Estimates, from a fitted model

Columns: ML-estimated energy gap [electron-volts]; ML-estimated static dielectric constant; ML-estimated Debye θ [kelvin]; ML-estimated volume per atom [Å³ per atom]; ML-estimated elastic modulus E [GPa]
Ba3Sr2S5O18 | 7.83 10.7 333 14.05 62
K7NbN4 | 1.76 11.3 259 22.3 35.1
BaCdGeSe4 | 2.55 10.4 186 29.5 40.3
SrZnGeSe4 | 2.45 10.3 222 26.8 49.1
Rb1.5K0.5MnH8S2O12 | 5.12 6.3 312 11.80 31.8
SrCu0.95SeCd0.05F | 2.74 11.8 284 18.30 80
PrGeS2 | 1.49 18.9 281 22.7 78
KAg1.4Na0.6SbS4 | 2.25 11.1 199 25.4 30.2
V0.04Ti0.96ClO | 1.89 8.6 296 17.17 60
Co2La2O3S2 | 1.49 20.9 320 15.94 119
BaZr0.6Ti0.4O3 | 3.40 88 511 13.91 253
GeBiTe3 | 0.15 43.2 163 32.2 38.7
Ag2Ge0.25Pd0.75O3 | 1.09 14.0 248 13.14 67
CsGaSi2S6 | 3.70 7.9 241 25.3 35.8
Te1.6Se1.4Bi2 | 0.22 97 171 31.3 49.3
Pb0.99Ge0.04S0.01Se0.96 | 0.24 266 167 28.6 65